Surrogate-model predictions for possibly hypothetical materials (not first-principles results)

With ML-r2SCAN+rVV10, we obtain for C49-type TiSi2(111) covered by Rh(111) (remark: this method failed a lab check) a work of separation of 4.64 J/m².

With ML-r2SCAN+rVV10, we obtain for In(101) on PbO(001) (litharge structure) (remark: this method failed a lab check) a work of separation of 0.37 J/m².

Calculations on LaGaO3(120) covered by NiAl(110) with ML-r2SCAN+rVV10 (remark: this method failed a lab check) yield a work of separation of 1.34 J/m².

Calculations on Al3Sc(111) on MoSi2(110) (molybdenum disilicide structure) with ML-r2SCAN+rVV10 (remark: this method failed a lab check) yield a work of separation of 2.91 J/m².

With ML-r2SCAN+rVV10, we obtain for BaF2(111) covered by Pb(111) (remark: this method failed a lab check) a work of separation of 0.29 J/m².

Calculations on Ta-ended Ta2N(10−11) covered by Al3Sc(111) with ML-r2SCAN+rVV10 (remark: this method failed a lab check) yield a work of separation of 3.71 J/m².

Calculations on W(110) on ZrO2(001) (baddeleyite structure) with ML-r2SCAN+rVV10 (remark: this method failed a lab check) yield a work of separation of 2.19 J/m².

Calculations on Rh(111) on W2C(101) (ζ-Fe2N structure) with ML-r2SCAN+rVV10 (remark: this method failed a lab check) yield a work of separation of 4.65 J/m².

With ML-r2SCAN+rVV10, we obtain for Sc-ended ScB2(0001) covered by NiAl(110) (remark: this method failed a lab check) a work of separation of 3.33 J/m².

With ML-r2SCAN+rVV10, we obtain for HfN(110) covered by Ni(111) (remark: this method failed a lab check) a work of separation of 3.91 J/m².

With ML-r2SCAN+rVV10, we obtain for Li2SiO3(100) covered by Pt(001) (remark: this method failed a lab check) a work of separation of 0.71 J/m².

Calculations on Ti-ended Ti2AlC(0001) covered by Os(0001) with ML-r2SCAN+rVV10 (remark: this method failed a lab check) yield a work of separation of 6.13 J/m².

With ML-r2SCAN+rVV10, we obtain for Zn(0001) on CaTiO3(100) (orthorhombic perovskite structure) (remark: this method failed a lab check) a work of separation of 0.64 J/m².

With ML-r2SCAN+rVV10, we obtain for Mo-ended Mo3Si(001) covered by Cd(0001) (remark: this method failed a lab check) a work of separation of 2.20 J/m².

With ML-r2SCAN+rVV10, we obtain for CaZrO3(001) covered by Ni(111) (remark: this method failed a lab check) a work of separation of 1.52 J/m².

With ML-r2SCAN+rVV10, we obtain for Y-ended YB2(11−21) covered by Al(111) (remark: this method failed a lab check) a work of separation of 2.00 J/m².